According to ML-r²SCAN, a Mg2Er/Ge(110) stack has an areal energy density of the interface of -1.10 J m-2.

According to ML-r²SCAN, a PdSi/H-terminated diamond(110) stack has an areal energy density of the interface of 0.35 J m-2.

According to ML-r²SCAN, a Mg2Au/β-Ga2O3(001) stack has an areal energy density of the interface of -2.61 J m-2.

At the ML-r²SCAN level, Eu on ZnO(000-1) shows an areal energy density of the interface of -5.60 J m-2.

At the ML-r²SCAN level, a WC/AlGaSb2(001) stack shows an areal energy density of the interface of 2.43 J m-2.

At the ML-r²SCAN level, a CoSi/ZnS(110) stack shows an areal energy density of the interface of 2.08 J m-2.

According to ML-r²SCAN, Fe3N on 6H-SiC(0001) has an areal energy density of the interface of 2.50 J m-2.

According to ML-r²SCAN, YRh5 on AlGaN2(000-1) has an areal energy density of the interface of 0.57 J m-2.

At the ML-r²SCAN level, a HfAl3/In2AsP(110) stack shows an areal energy density of the interface of 0.91 J m-2.

According to ML-r²SCAN, a Bi/AlSb(110) stack has an areal energy density of the interface of 0.53 J m-2.

At the ML-r²SCAN level, a LaZn5/4H-SiC(000-1) stack shows an areal energy density of the interface of 1.70 J m-2.

According to ML-r²SCAN, a Mo2B/InGaP2(001) stack has an areal energy density of the interface of 1.02 J m-2.

According to ML-r²SCAN, a Lu3Si5/diamond(111) stack has an areal energy density of the interface of 2.75 J m-2.

At the ML-r²SCAN level, a La3Sn7/SiGe(110) stack shows an areal energy density of the interface of 0.41 J m-2.

At the ML-r²SCAN level, a LaSi/AlN(0001) stack shows an areal energy density of the interface of 1.67 J m-2.

At the ML-r²SCAN level, PtTe on c-BN(110) shows an areal energy density of the interface of 3.30 J m-2.

According to ML-r²SCAN, VCo2Ga on BP(001) has an areal energy density of the interface of 1.92 J m-2.

According to ML-r²SCAN, a CuSe2/CdSe(000-1) stack has an areal energy density of the interface of 0.33 J m-2.

According to ML-r²SCAN, a WN/InAlP2(110) stack has an areal energy density of the interface of -1.22 J m-2.

At the ML-r²SCAN level, an AuPb2/β-Ga2O3(100) stack shows an areal energy density of the interface of 0.99 J m-2.

According to ML-r²SCAN, a V/diamond(110) stack has an areal energy density of the interface of 2.18 J m-2.

According to ML-r²SCAN, a Zr3Ir/AlGaAs2(110) stack has an areal energy density of the interface of -0.14 J m-2.

At the ML-r²SCAN level, a Nb3Au2/InAs(110) stack shows an areal energy density of the interface of 0.53 J m-2.

According to ML-r²SCAN, CaBi2 on H-terminated diamond(001) has an areal energy density of the interface of 0.49 J m-2.

At the ML-r²SCAN level, a PdSn4/Si(001) stack, with segregated O shows an areal energy density of the interface of -0.03 J m-2.

At the ML-r²SCAN level, a PdCu3/ZnO(0001) stack shows an areal energy density of the interface of 1.28 J m-2.

At the ML-r²SCAN level, a CoSi2/Ga2AsSb(110) stack shows an areal energy density of the interface of 1.33 J m-2.

According to ML-r²SCAN, a HfPt3/InGaAs2(110) stack has an areal energy density of the interface of 1.06 J m-2.

According to ML-r²SCAN, a Hf2Au/4H-SiC(0001) stack has an areal energy density of the interface of 1.42 J m-2.

According to ML-r²SCAN, a Mo2N/AlGaN2(000-1) stack has an areal energy density of the interface of 1.11 J m-2.

According to ML-r²SCAN, an YS/ZnTe(001) stack has an areal energy density of the interface of -0.24 J m-2.

According to ML-r²SCAN, ZrNi2Ga on ZnO(10-10) has an areal energy density of the interface of -1.21 J m-2.